Estimates for ideal, clean interfaces

formula, theory, remark, work of separation [J m⁻²]
TmTl(110) on a hexagonal La(0001) substrate, ML-estimated r²SCAN+rVV10, -, 1.85
ScB2(0001) on a rhombohedral LaAlO3(01-12) substrate, ML-estimated r²SCAN+rVV10, this method failed a lab check: work of separation, 2.01
Pt2Si(100) on a Sr4As2O(001) substrate, ML-estimated r²SCAN+rVV10, this method failed a lab check: work of separation, 1.46
Cmcm YGe(111) on Fm-3m SrF2(111), ML-estimated r²SCAN+rVV10, this method failed a lab check: work of separation, 0.76